Estimates, from a fitted model

# ML-estimated heat of formation [eV/atom]; ML-estimated thermal conductivity [W/(cm K)]
NaZn<sub>2</sub> is -0.06 0.49
RhOF is -1.30 0.11
Ni2C is 0.07 0.27
CdSeO4 is -1.09 0.038
Hf5Pb3 is -0.36 0.051
AgMo<sub>2</sub>AuCl<sub>4</sub>O<sub>6</sub> is -1.22 0.009
As<sub>5</sub>OPb<sub>3</sub> is -0.25 0.011
Ag8PbS6 is -0.17 0.0024
Cu<sub>2</sub>NiSnS<sub>4</sub> is -0.45 0.028
Rb<sub>2</sub>LiErCl<sub>6</sub> is -2.45 0.008
Mn<sub>3</sub>ZnAs<sub>4</sub>F<sub>22</sub> is -2.38 0.010
Sr<sub>5</sub>Zn<sub>4</sub>Sb<sub>3</sub>P<sub>6</sub> is -0.80 0.014
RhBr<sub>3</sub> (space group C2/m, no. 12) is -0.59 0.020
MgTl<sub>11</sub>SnS<sub>16</sub>Sb<sub>3</sub> is -0.42 0.0038
FeSi3TeH2O11 is -2.13 0.029
SeBeO<sub>4</sub> is -1.54 0.11
FI is -0.87 0.012
Er<sub>3</sub>GaFeS<sub>7</sub> (space group P6<sub>3</sub>, no. 173) is -1.74 0.013
GdFe<sub>13</sub> is 0.00 0.18
AuS is -0.04 0.041
Ga<sub>3</sub>Bi is -0.01 0.09
MgTeO<sub>3</sub> is -1.97 0.023
Ga<sub>4</sub>C<sub>3</sub> is 0.16 0.10
ZrMg2 is -0.08 0.22